Estimates for ideal, clean interfaces

tetragonal SrWO4(112) grown on rhombohedral NaYS2(0001) by ML-predicted r²SCAN+rVV10 → work of separation 0.46 J/m²
hexagonal TiSe(10-10) grown on orthorhombic CaTi2O4(021) by ML-predicted r²SCAN+rVV10 → work of separation 1.68 J/m²
monoclinic TaSe3(10-2) grown on orthorhombic NbB(010) by ML-predicted r²SCAN+rVV10 → work of separation 2.59 J/m²
tetragonal MoO2(101) grown on rhombohedral InF3(01-12) by ML-predicted r²SCAN+rVV10 (remark: this method failed a lab check: work of separation) → work of separation 1.82 J/m²
rhombohedral Tl2O(0001) grown on tetragonal Ba3In2O6(001) by ML-predicted r²SCAN+rVV10 → work of separation 0.42 J/m²
tetragonal NbAs(001) grown on rhombohedral RbHoS2(0001) by ML-predicted r²SCAN+rVV10 (remark: this method failed a lab check: work of separation) → work of separation 0.28 J/m²
Im-3m Nb(110) on P21/m Pt6Si5(001) by ML-predicted r²SCAN+rVV10 → work of separation 4.3 J/m²
Im-3m Li(100) on P63/mmc TiSe(10-10) by ML-predicted r²SCAN+rVV10 → work of separation 1.32 J/m²